Estimates from a network trained on simulations for real and hypothetical materials (not calculations).

Hf2AlSi2 (Pbam), neutral Hf vacancy, Hf-rich; ML-r2SCAN meta-GGA; formation energy: 2.14 eV
LiY$_{2}$Mg$_{2}$InS$_{7}$ (P2/m, #10), point defect $\mathrm{V_{Mg}}^{×}$, at the Mg-rich extreme; ML-r2SCAN+rVV10; formation energy: 6.10 eV
Ge$_{2}$W$_{3}$O$_{13}$ (P1, #1), point defect $\mathrm{V_{O}}^{×}$, at the O-rich extreme; ML-r2SCAN meta-GGA; formation energy: 2.78 eV
Si$_{2}$B$_{2}$O$_{7}$ (P2$_{1}$/c, #14), point defect $\mathrm{V_{O}}^{×}$, at the O-rich extreme; ML-r2SCAN meta-GGA; formation energy: 5.64 eV
Mg$_{2}$InSn$_{2}$ (P4/mbm, #127), point defect $\mathrm{V_{In}}^{×}$, at the In-rich extreme; ML-r2SCAN meta-GGA; formation energy: 0.31 eV
Zr$_{6}$AgC$_{4}$ (Cmcm, #63), point defect $\mathrm{V_{C}}^{×}$, at the C-rich extreme; ML-r2SCAN meta-GGA; formation energy: 2.44 eV
Pt3Bi (Pm-3m), neutral Bi vacancy, Bi-rich; ML-r2SCAN meta-GGA; formation energy: -0.06 eV
GeSiTe$_{3}$ (P-31m, #162), point defect $\mathrm{V_{Te}}^{×}$, at the Te-rich extreme; ML-r2SCAN+D4; formation energy: 1.18 eV
Al$_{3}$Ni$_{3}$Pt$_{2}$ (Pmmm, #47), point defect $\mathrm{V_{Ni}}^{×}$, at the Ni-rich extreme; ML-r2SCAN meta-GGA; formation energy: 1.28 eV
Y2CaTe4 (Fd-3m), neutral Y vacancy, Y-rich; ML-r2SCAN+rVV10; formation energy: 7.56 eV
Ni$_{3}$Pt$_{5}$ (Cmmm, #65), point defect $\mathrm{V_{Pt}}^{×}$, at the Pt-rich extreme; ML-r2SCAN meta-GGA; formation energy: 1.42 eV
Ga3ON (R3c), neutral N vacancy, N-rich; ML-r2SCAN meta-GGA; formation energy: 2.17 eV
CaWO$_{4}$ (I4$_{1}$/a, #88), point defect $\mathrm{V_{W}}^{×}$, at the W-rich extreme; ML-r2SCAN meta-GGA; formation energy: 13.43 eV
Nb$_{7}$Ru$_{6}$C$_{8}$ (Pm, #6), point defect $\mathrm{V_{Nb}}^{×}$, at the Nb-rich extreme; ML-r2SCAN meta-GGA; formation energy: 3.54 eV
Y$_{2}$CuSe (Cmcm, #63), point defect $\mathrm{V_{Se}}^{×}$, at the Se-rich extreme; ML-r2SCAN meta-GGA; formation energy: 4.68 eV
PrThO2 (Amm2), neutral Pr vacancy, Pr-rich; ML-r2SCAN meta-GGA; formation energy: 2.20 eV
Sr3SiSe (Pnma), neutral Si vacancy, Si-rich; ML-r2SCAN+rVV10; formation energy: 2.42 eV
PtZnIn$_{4}$ (P4/mmm, #123), point defect $\mathrm{V_{Zn}}^{×}$, at the Zn-rich extreme; ML-r2SCAN meta-GGA; formation energy: 0.64 eV
YIr$_{2}$P (I4$_{1}$/amd, #141), point defect $\mathrm{V_{P}}^{×}$, at the P-rich extreme; ML-r2SCAN meta-GGA; formation energy: 3.73 eV
ordered Ba$_{0.5}$Ca$_{0.5}$O (I4$_{1}$/amd, #141), point defect $\mathrm{V_{Ba}}^{×}$, at the Ba-rich extreme; ML-r2SCAN meta-GGA; formation energy: 6.84 eV
CaMnTi$_{2}$N$_{4}$ (Cmcm, #63), point defect $\mathrm{V_{N}}^{×}$, at the N-rich extreme; ML-r2SCAN meta-GGA; formation energy: 1.61 eV
Zn$_{2}$P$_{2}$S$_{7}$ (C2, #5), point defect $\mathrm{V_{S}}^{×}$, at the S-rich extreme; ML-r2SCAN meta-GGA; formation energy: 1.43 eV
SrPdCd$_{4}$ (Cmcm, #63), point defect $\mathrm{V_{Pd}}^{×}$, at the Pd-rich extreme; ML-r2SCAN meta-GGA; formation energy: 1.33 eV
BaGaSi (P2$_{1}$3, #198), point defect $\mathrm{V_{Si}}^{×}$, at the Si-rich extreme; ML-r2SCAN meta-GGA; formation energy: 1.31 eV